Estimated by a model fitted to DFT

crystal, method, remark, result
hexagonal YCu5(0001)/tetragonal Ta2Se(001) interface, surrogate r2SCAN+rVV10, -, interface separation energy 1.15 J m-2
I4/m Ti4O5(101) on Pm-3m TmAu(100), surrogate r2SCAN+rVV10, -, interface separation energy 3.06 J m-2
W(110) in contact with Bi2O3(−101), surrogate r2SCAN+rVV10, this method failed a lab check: a work of adhesion's change between two substrates, work of interfacial separation per unit area 2.14 J m-2
cubic Cr3Si(111)/hexagonal Ti2AlC(0001) interface, surrogate r2SCAN+rVV10, -, interface separation energy 5.1 J m-2
P213 ZrOS(110) on Fm-3m LiF(100), surrogate r2SCAN+rVV10, -, interface separation energy 0.59 J m-2
Ag(111) on TaN-ended TaN(11−21) (ε-TaN structure), surrogate r2SCAN+rVV10, "this method has passed no lab check, and failed one on pairs that react", work of interfacial separation per unit area 2.01 J m-2
hexagonal YB2(10-11)/rhombohedral As(0001) interface, surrogate r2SCAN+rVV10, -, interface separation energy 1.41 J m-2
Fm-3m ThN(100) on P63/mmc InSe(0001), surrogate r2SCAN+rVV10, this method failed a lab check: work of separation, interface separation energy 1.29 J m-2
cubic Fe(111)/cubic TiN(100) interface, surrogate r2SCAN+rVV10, -, interface separation energy 3.1 J m-2
tetragonal CrO2(110)/cubic IrAs3(110) interface, surrogate r2SCAN+rVV10, this method failed a lab check: work of separation, interface separation energy 1.5 J m-2
hexagonal AuSn(10-11)/tetragonal CuAu(110) interface, surrogate r2SCAN+rVV10, -, interface separation energy 1.97 J m-2
Cr(110) in contact with polar orthorhombic hafnia-structured HfO2(110), surrogate r2SCAN+rVV10, this method failed a lab check: a work of adhesion's change between two substrates, work of interfacial separation per unit area 2.32 J m-2
orthorhombic TaIrTe4(001)/cubic K(111) interface, surrogate r2SCAN+rVV10, -, interface separation energy 0.77 J m-2
cubic Cu(111)/cubic Al(100) interface, surrogate r2SCAN+rVV10, -, interface separation energy 3.04 J m-2
Co(0001) in contact with C49-structured TiSi2(001), surrogate r2SCAN+rVV10, "this method has passed no lab check, and failed one on pairs that react", work of interfacial separation per unit area 3.97 J m-2
cubic Nb3Au(110)/cubic RuAl(110) interface, surrogate r2SCAN+rVV10, -, interface separation energy 4.87 J m-2
P4/mmm TaRu(101) on P63/mmc La(0001), surrogate r2SCAN+rVV10, -, interface separation energy 2.94 J m-2
Pb(001) on Al-ended Ti2AlC(0001) (211 MAX structure), surrogate r2SCAN+rVV10, "this method has passed no lab check, and failed one on pairs that react", work of interfacial separation per unit area 1.16 J m-2
cubic Cs(110)/hexagonal Hf2S(10-12) interface, surrogate r2SCAN+rVV10, -, interface separation energy 0.73 J m-2
monoclinic Pt5Se4(001)/cubic YbHg(110) interface, surrogate r2SCAN+rVV10, -, interface separation energy 2.37 J m-2
cubic TlBr(110)/hexagonal AgAlO2(10-10) interface, surrogate r2SCAN+rVV10, -, interface separation energy 0.58 J m-2
P63/mmc Be(0001) on Fd-3m TiW(100) [bcc (100)], surrogate r2SCAN+rVV10, -, interface separation energy 3.54 J m-2
hexagonal Ru7B3(11-20)/tetragonal BaHBr(001) interface, surrogate r2SCAN+rVV10, this method failed a lab check: work of separation, interface separation energy 0.85 J m-2
tetragonal Pd4Se(100)/orthorhombic YScO3(001) interface, surrogate r2SCAN+rVV10, this method failed a lab check: work of separation, interface separation energy 1.6 J m-2